All values below are estimates from a machine-learned model of what the named method would give, not calculations or measurements. Some random noise has been added.

As for Cu at a site normally held by Ge and As substituting for Si on neighbouring sites in SiGe, ordered as zinc blende (the real alloy is random) (remark: all defects neutral), the pairwise binding energy with estimated HSE06 comes out at about 1.7 eV.
Here the interstitial trapping energy for the vacancy-dopant cluster Zn4V in silicon after capturing O at an interstitial site (remark: all defects neutral) is given by estimated HSE06 as 1.6 eV.
We report the estimated r2SCAN solute segregation energy (energy with the dopant at its preferred interface site less that with it in the semiconductor) for the Te_Si substitutional defect at the Ta/Si(001) interface (remark: an idealized interface) as -1.74 eV.
Applied to an extra Co atom between lattice sites where NbC meets Si(001) (remark: an idealized interface), estimated r2SCAN gives the interface segregation energy as -3.04 eV.
System: a single Ge atom replacing Si and Fe at a site normally held by Si in adjacent positions in the silicon lattice; functional: estimated HSE06; complex binding energy (sum of the two neutral formation energies minus that of the neutral pair): 0.2 eV.
Evaluating the minimum segregation energy (interface minus semiconductor interior, at the most favourable site) for an interstitial Cr atom in the interfacial region of Hf5Si3/Ge(111) (remark: an idealized interface) with estimated r2SCAN gives about -2.8 eV.
The estimated r2SCAN value of the interface segregation energy (lowest-energy interface site minus semiconductor bulk site) for interstitial Al at the plane of contact between HfRu and Si(110) (remark: an idealized interface) is -3.03 eV.
With estimated r2SCAN+rVV10, the relaxed adhesion energy (work per area to split the interface, minimized over which surface keeps the impurity) for a layer of Sr(001) on a substrate of rock salt-type TiC(001) with Ti at an areal density of 6.2 nm^-2 sandwiched between them (remark: this method has passed no lab check, and failed one on pairs that react) is 1.3 J/m².
For reference, the estimated HSE06 association energy (energy released on pairing, with all species neutral) for a pair of adjacent defects in ZnTe (F-43m) comprising vanadium at an interstitial site and the Cr interstitial is about 3.0 eV.
The value we adopt for the estimated r2SCAN film-substrate work of separation (including relaxation, with the impurity remaining on the surface where it is more stable) of the interface between Nb(110) and LaOCl(001) (matlockite structure) containing 1/4 ML of Al (remark: not checked against measurements) is about 0.1 J/m².
The full dissociation energy (cost of separating the cluster into a vacancy and individual dopants, all neutral) that estimated HSE06 assigns to a vacant site bordered by one Sn and three S in substitutional positions in germanium is 6.7 eV.
We consider Pt(111) on β-gallia-type Ga2O3(100) with O at an areal density of 2.8 nm^-2 where the two meet (remark: this method failed a lab check: a work of adhesion's change between two substrates), for which the estimated r2SCAN+rVV10 relaxed separation work is 0.47 J/m².
The entry for a defect pair in bulk 2H-WS2 with C at a site normally held by W next to interstitial Au records the estimated HSE06 binding energy (energy released when two neutral defects form a neutral pair) as about 1.5 eV.
Estimated r2SCAN puts the segregation energy per atom (most stable interface position minus a position inside the semiconductor) for an interstitial Cu atom at the plane of contact between Cd and Si(001) (remark: an idealized interface) at -1.3 eV.
